crystal, space group, system, method, remark, result
Cs4Fe2O5, C2/c, "(010) surface, from the bulk band edges", ML-r2SCAN+U, -, ionization potential (IP) 2.81 eV
CuGa3S2Se3, P6_3mc, native Se interstitial (Se_i), ML-DD-RSH-CAM, further charges may be stable, (+/0) defect level above the top of the valence band 0.64 eV
Ca4YZr5(2 0 1) surface, C2/m, -, ML-r²SCAN, -, surface formation energy 0.84 J/m²
"PbSnO3/PbTiO3, (001) orientation, at the in-plane lattice constant of PrScO3", -, -, an ML model of a dielectric-dependent hybrid+SOC, this method failed a lab check, conduction-band edge of the second layer above that of the first layer -0.21 eV
AlRu14Si, Amm2, -, ML-r²SCAN, -, Drude plasma frequency 3.72 eV
AlAs8Sb7, F-43m, native Sb interstitial (Sb_i), ML-HSE06, further charges may be stable, (+/0) defect level above the top of the valence band 0.35 eV
BGaNiO4, Cmcm, -, ML-r2SCAN+U, -, E_f -2.04 eV per atom
ZnAlON, Pca21, (012) surface, ML-r²SCAN, -, surface formation energy 1.83 J/m²